# Surrogate-model predictions for real and hypothetical materials

| crystal | symmetry | theory | remark | result |
|---|---|---|---|---|
| Sr(001) on Ni2B(112) (CuAl2 structure) | - | ML-r2SCAN+rVV10 | this method failed a lab check | separation work 2.29 J/m^2 |
| SnAs4S8 | F-43m | ML-r2SCAN meta-GGA | - | optical dielectric constant calculated with r2SCAN 10.6 |